crystalline Ti3WN4/amorphous HfO2
functional: ML-r2SCAN meta-GGA
remark: a learned potential made the glass; this method failed a lab check
metal gate effective work function: 3.70 eV

ThLi8Se6 (R-3)
functional: ML-r2SCAN+rVV10
electron effective mass: 1.69 mₑ

Ni3Co/amorphous HfSiO4, interfacial oxygen 2 nm⁻²
functional: ML-r2SCAN meta-GGA
remark: a learned potential made the glass; this method failed a lab check
metal gate effective work function: 4.95 eV

WMgSr2O6(110) surface (I4/m)
functional: ML-r2SCAN+rVV10
surface energy γ: 1.48 J/m^2

amorphous Hf0.9Ti0.1O2/SiGe3 interface
functional: ML-r2SCAN with hybrid band edges
remark: a learned potential made the glass; this method failed a lab check
conduction band offset (CBO, Hf0.9Ti0.1O2 minus SiGe3): 1.95 eV

Pt(111)/MoSi-terminated Mo3Si(001) interface
functional: ML-r2SCAN+rVV10
remark: this method failed a lab check
W_sep: 4.65 J/m^2

hexagonal Ti(0001)/cubic InP(100) interface, lattice match 2
functional: ML-r2SCAN+rVV10
remark: this method failed a lab check
W_sep: 3.58 J/m^2

FeTa6Ti2 (P-3m1)
functional: ML-r2SCAN meta-GGA
ω_p: 3.82 eV

Ga3FeZr3 (C2/m)
functional: ML-r2SCAN meta-GGA
ω_p: 1.86 eV

LaAlO3/CaHf0.25Sn0.75O3 interface, coherently strained to (001)-oriented SrTi0.5Ge0.5O3
functional: an ML model of a dielectric-dependent hybrid + spin-orbit coupling
remark: this method failed a lab check
valence band discontinuity ΔE_v (positive if higher in LaAlO3): 0.68 eV

K2MgSe2O6 (R-3m)
functional: ML-HSE06 hybrid DFT
estimated band gap: 6.13 eV

amorphous Ge24.3Sc10.9O64.9
functional: an ML model of a learned potential
density: 3.62 g/cm3

GaAl5CaS10 (P-1), Ca–Al exchange defect, charge: 0
functional: ML-r2SCAN+rVV10
close anti-site pair energy: 1.79 eV

CuHf3KSe3S4 (P1)
functional: ML-r2SCAN meta-GGA
formation energy per atom: -1.55 eV per atom

Te2S (P3m1)
functional: ML-r2SCAN and r2SCAN+rVV10
static dielectric constant ε_0: 105

Ba5Ta24SnO66 (P1)
functional: ML-r2SCAN meta-GGA
formation energy per atom: -3.14 eV per atom